Output of a DFT surrogate for materials that may not exist (not calculations)

Ti$_5$AlB$_3$N$_2$ (R3m), (Al_Ti + Ti_Al) defect complex, charge: 0; ML-r2SCAN meta-GGA; formation energy of a close antisite pair 2.45 eV
AlScO$_3$ (Pnma), (Al_Sc + Sc_Al) defect complex, charge: 0; ML-r2SCAN meta-GGA; formation energy of a close antisite pair 1.97 eV
ordered CdSn$_{0.5}$Si$_{0.5}$P$_2$ (I-4), (Si_Sn + Sn_Si) defect complex, charge: 0; ML-r2SCAN meta-GGA; formation energy of a close antisite pair 0.11 eV
Mg5Al4 (P63/mcm), Al and Mg on each other's sites, charge: 0; ML-r2SCAN meta-GGA; formation energy of a close antisite pair 0.37 eV
Zn$_4$BeS$_5$ (I-4m2), (Be_Zn + Zn_Be) defect complex, charge: 0; ML-r2SCAN meta-GGA; formation energy of a close antisite pair -0.06 eV
strontium orthogermanate (Sr$_2$GeO$_4$) (P2$_1$/c), (Ge_Sr + Sr_Ge) defect complex, charge: 0; ML-r2SCAN meta-GGA; formation energy of a close antisite pair 6.15 eV
ordered Mg$_{0.25}$Zn$_{0.75}$ (Pm-3m), (Zn_Mg + Mg_Zn) defect complex, charge: 0; ML-r2SCAN meta-GGA; formation energy of a close antisite pair 0.18 eV
YBGeO$_5$ (P6$_3$mc), (B_Ge + Ge_B) defect complex, charge: 0; ML-r2SCAN meta-GGA; formation energy of a close antisite pair 1.93 eV
SrPd$_4$Al (P4/mmm), (Pd_Sr + Sr_Pd) defect complex, charge: 0; ML-r2SCAN meta-GGA; formation energy of a close antisite pair 3.23 eV
CaCSO$_5$ (Pbca), (Ca_S + S_Ca) defect complex, charge: 0; ML-r2SCAN meta-GGA; formation energy of a close antisite pair 4.96 eV
ordered TiGe$_{0.25}$Si$_{0.75}$ (P2$_1$/m), (Ge_Si + Si_Ge) defect complex, charge: 0; ML-r2SCAN meta-GGA; formation energy of a close antisite pair 0.00 eV
Pt2Au13 (P-1), Au and Pt on each other's sites, charge: 0; ML-r2SCAN meta-GGA; formation energy of a close antisite pair 0.01 eV